Rough figures, taken from calculations and perturbed at random

## wurtzite GaN, B substituting for Ga paired with a C atom occupying a N site
approximate HSE06 results
remark: B_Ga–C_N(+4) has rearranged away from the named sites; B_Ga–C_N(+3) has rearranged away from the named sites
+4/+3 thermodynamic level below the CBM: 3.45 eV